Q: What does ML-r2SCAN+U+rVV10 give for Mo2O2BrCl5 in P1?
A: The incompressibility is 16 GPa.

Q: What does ML-r2SCAN meta-GGA give for K6Li4Si5Mo3N16 in Cm?
A: The incompressibility is 95 GPa.

Q: What does ML-r2SCAN meta-GGA give for ErScSb in I4/mmm?
A: The incompressibility is 74 GPa.

Q: What does ML-r2SCAN meta-GGA give for BaMg2(PO4)2 in R-3?
A: The incompressibility is 83 GPa.

Q: What does ML-r2SCAN+U give for Na2Rh3O5 in Cmmm?
A: The incompressibility is 143 GPa.

Q: What does ML-r2SCAN meta-GGA give for La2Ni3In in Fmmm?
A: The incompressibility is 76 GPa.

Task: estimate the ML-r2SCAN meta-GGA result for C3H7NO4 in Pna21.
Answer: incompressibility 21 GPa

Task: estimate the ML-r2SCAN meta-GGA result for Ti4NbCr3 in I4/mmm.
Answer: incompressibility 107 GPa

Task: estimate the ML-r2SCAN+U result for Cd2ZnO3 in P-3m1.
Answer: incompressibility 160 GPa

Q: What does ML-r2SCAN+rVV10 give for HfNbPd2S5 in I4/mmm?
A: The incompressibility is 103 GPa.

Q: What does ML-r2SCAN+rVV10 give for C9H14O3 in P-1?
A: The incompressibility is 13 GPa.

Q: What does ML-r2SCAN meta-GGA give for Fe2Ru3 in I4/mmm?
A: The incompressibility is 237 GPa.